Values estimated by a neural network for real and hypothetical materials:

formula  symmetry  case  theory  remark  result
a-Zr$_{0.48}$Si$_{0.37}$Ti$_{0.15}$O$_{x}$  -  -  ML-r²SCAN+rVV10  a learned potential made the glass  formation energy E$_{f}$ -3.32 eV per atom
fcc Rh  -  dilute Y impurity  ML-r2SCAN meta-GGA  -  ΔH$_{sol}$ (elemental solute reference) -1.12 eV
ordered Cs$_{2}$Te$_{0.25}$Se$_{0.75}$  Pm$\bar{3}$m  antisite cesium on the selenium sublattice (Cs$_{\mathrm{Se}}$)  ML-HSE06 hybrid DFT  further charges may be stable  trap level E$_{t}$ − E$_{v}$ (1+/0) 2.21 eV
amorphous zirconium hafnium silicon oxynitride (Zr$_{0.61}$Hf$_{0.27}$Si$_{0.12}$O$_{1.769}$N$_{0.154}$)  -  -  ML-r²SCAN+rVV10  a learned potential made the glass  mass density 6.28 g cm⁻³